Estimates, from a fitted model

In what follows, the ML-estimated linear thermal expansion coefficient of CrHS₂ is taken as 7.6 10⁻⁶ K⁻¹. Chapter 3 focuses on Fe₂B₂Pt (I4/mmm), with an ML-estimated linear coefficient of thermal expansion of 10.4 10⁻⁶/K.